A fitted model's guesses.

Calculations on Ba2CoScPO3 (P4/nmm) with ML-r2SCAN meta-GGA yield an A_U of 0.35.